Surrogate-model predictions for materials that may not exist (not calculations).

At the ML-r²SCAN+U level, Cs3Mo2Cl9(0001) surface (P63/mmc) shows a surface energy per unit area of 0.1 J/m2.

At the ML-r²SCAN level, TiNb2MoC4(10-1) surface (P21/m) shows a surface energy per unit area of 1.6 J/m2.

At the ML-r²SCAN level, the (100) surface of TiMoCrAl2C2 (P21/m) shows a surface energy per unit area of 1.7 J/m2.

At the ML-r²SCAN+rVV10 level, Y2NiSb2(110) surface (I-42d) shows a surface energy per unit area of 1.3 J/m2.

At the ML-r²SCAN level, Mn15Ni16Fe(110) surface (Fm-3m) shows a surface energy per unit area of 2.1 J/m2.

At the ML-r²SCAN level, Sc4PdPt3(103) surface (P4/mmm) shows a surface energy per unit area of 1.4 J/m2.

At the ML-r²SCAN level, GdAl23ZrSn5O48(10-1) surface (Pm) shows a surface energy per unit area of 1.4 J/m2.

According to ML-r²SCAN, EuGa2AlO6(010) surface (C2/c) has a surface energy per unit area of 1.2 J/m2.

At the ML-r²SCAN level, the (30-31) surface of ThFe2Zn3 (P6/mmm) shows a surface energy per unit area of 1.5 J/m2.

According to ML-r²SCAN, the (100) surface of Y7In3N2 (Cmmm) has a surface energy per unit area of 1.0 J/m2.

According to ML-r²SCAN+rVV10, Cs12Zn5SnSe12(010) surface (P1) has a surface energy per unit area of 0.3 J/m2.

According to ML-LDA, ZrPt2In7(001) surface (I4/mmm) has a surface energy per unit area of 1.1 J/m2.

According to ML-r²SCAN, Be4OS3(001) surface (Pmn21) has a surface energy per unit area of 0.7 J/m2.

At the ML-r²SCAN+rVV10 level, BaSnTeSe(110) surface (P4/mmm) shows a surface energy per unit area of 0.3 J/m2.

At the ML-r²SCAN level, Sc5Zr2Ta3Os10(103) surface (I4/mmm) shows a surface energy per unit area of 3.1 J/m2.

At the ML-r²SCAN level, C13H16O2(10-1) surface (P21) shows a surface energy per unit area of 0.1 J/m2.